Surrogate-model predictions

Compound & Theory & Remark & Ideal work of separation [J/m2] \\
\hline
YGe3(010)/TlBr(110) stack & ML-r2SCAN+rVV10 & this method failed a lab check: work of separation & 1.13 \\
ZnTe(110)/Ba2ZrO4(001) stack & ML-r2SCAN+rVV10 & - & 0.41 \\